Estimated by a model fitted to DFT

## zinc selenide (ZnSe), P diffusing interstitially, q=+5
ML-HSE06 results
migration barrier: 2.27 eV

## cubic scandium oxide in Ia-3, P_O-Ni_i pair
ML-HSE06 results
remark: shallow levels aren't counted
ε(6+/5+) − Ev: 1.52 eV

## monoclinic HfO2 in P21/c, O on Hf's site next to interstitial Li
ML-HSE06 results
pairing energy (positive = bound) for O_Hf^{4-} + Li_i^{-} ⇌ (O_Hf–Li_i)^{5-}: 2.25 eV

## cubic boron arsenide in F-43m, As_B-Li_i pair
ML-estimated HSE06 results
remark: shallow levels aren't counted
ε(0/-) − Ev: 1.74 eV

## bulk 2H-tungsten disulfide in P63/mmc, Cr diffusing interstitially, q=+3
ML-HSE06 results
migration barrier: 1.4 eV

## Si2N2O in Cmc21, interstitial H next to interstitial Na
estimated HSE06 results
pairing energy (positive = bound) for neutral pair from neutral constituents: 4.15 eV

## gallium nitride (GaN), Ca_Ga-P_Ga pair
surrogate HSE06 results
pairing energy (positive = bound) for EF = Ev + Eg/2: 1.31 eV

## cubic calcium fluoride (CaF2) in Fm-3m, Y_Ca-Li_i pair
ML-predicted HSE06 results
pairing energy (positive = bound) for neutral pair from neutral constituents: 1.45 eV